ML-r²SCAN predicts that Ca3In2Sn2 (C2/m, #12) has an ε2^inter(3 eV) of 13.
ML-r²SCAN predicts that Y3ZnGa3Cr2 (P-62m, #189) has an ε2^inter(3 eV) of 15.
ML-r²SCAN gives Sr5HoAlGe8 (P-6m2) an ε2^inter(3 eV) of 15.
ML-r²SCAN gives La12ZnGa10Ag13 (P-3m1, #164) an ε2^inter(3 eV) of 9.
ML-r²SCAN predicts that Ir2AlSi (Cmcm, #63) has an ε2^inter(3 eV) of 11.
ML-r²SCAN gives V6CoSn (Pm-3, #200) an ε2^inter(3 eV) of 19.
ML-r²SCAN gives Ti3Ta2Zr2 (C2/m, #12) an ε2^inter(3 eV) of 16.
ML-r2SCAN+rVV10 gives HgB4N4 (P-6m2, #187) an ε2^inter(3 eV) of 1.5.
ML-r²SCAN gives Pd5CoZn6 (Immm, #71) an ε2^inter(3 eV) of 9.
ML-r²SCAN predicts that Mn4V8CoPd2Au (C2, #5) has an ε2^inter(3 eV) of 20.
ML-r²SCAN gives Mg3TaPt12 (P4/mmm, #123) an ε2^inter(3 eV) of 16.
ML-r2SCAN+rVV10 predicts that Ta2NbP (Cmcm, #63) has an ε2^inter(3 eV) of 18.
ML-r²SCAN predicts that SrYV3In4Ni9 (P4/mmm, #123) has an ε2^inter(3 eV) of 14.
ML-r²SCAN gives BaCoGa3 (Pm-3m, #221) an ε2^inter(3 eV) of 19.
ML-r²SCAN predicts that Bi8As3SeS4 (P-3m1, #164) has an ε2^inter(3 eV) of 25.
ML-r²SCAN predicts that ScVGeC (P-3m1) has an ε2^inter(3 eV) of 14.
ML-r²SCAN gives Mg3YGa3 (P63/mmc, #194) an ε2^inter(3 eV) of 16.
ML-r²SCAN predicts that Y2Ru2Zn2C (C2/m, #12) has an ε2^inter(3 eV) of 14.
ML-r²SCAN gives La4RuGa3 (Pmm2, #25) an ε2^inter(3 eV) of 12.
ML-r2SCAN+rVV10 gives NiBiSb2Pd2 (P63/mmc) an ε2^inter(3 eV) of 12.
ML-r²SCAN gives Zn4PtAg3 (P6/mmm) an ε2^inter(3 eV) of 8.
ML-r²SCAN gives Nb2Rh3Zn2 (C2/m, #12) an ε2^inter(3 eV) of 24.
ML-r²SCAN predicts that Ca2Cu2Sb (C2/c, #15) has an ε2^inter(3 eV) of 10.
ML-r²SCAN predicts that AlAg2Zn6 (Immm, #71) has an ε2^inter(3 eV) of 11.